Estimates from a network trained on simulations for possibly hypothetical materials (not first-principles results).

When Al$_6$SnPb$_2$O$_{14}$ (I222) is calculated with ML-r2SCAN meta-GGA, the static dielectric constant is 18.9. When Li2V3O5 (P-1) is calculated with ML-r2SCAN+U, with HSE06's ε∞, the static dielectric constant is 19.2. We ran ML-DFT (PBEsol) on Be$_2$(BO$_3$)F (Pnma) and found that its static dielectric constant is 4.82. We ran ML-HSE06 hybrid DFT on Na$_3$VO$_4$·3H$_2$O (R3) and found that its static dielectric constant is 6.9.